compound	method	Gibbs energy of GB segregation [eV]
Co in Ru at 400 K	ML-r2SCAN	-0.33
O in the Cu matrix (T = 550 K)	ML-r2SCAN	-0.85